## LaInO3 (lanthanum indate) [Pnma], Cl_O defect, growth conditions giving the lowest defect formation energy
ML-r2SCAN with HSE06 band edges results
remark: further charges may be stable
formation energy with Fermi level in mid gap: 1.72 eV

## Ca10Zr3Sn2O17 [P-1]
ML-r²SCAN results
predicted band gap: 0.95 eV

## Sc6PdCu5 [Immm]
ML-r²SCAN results
formation energy: -0.37 eV per atom

## BaGa2O4 (barium gallate) [P-1]
ML-r2SCANh results
static dielectric constant: 10.3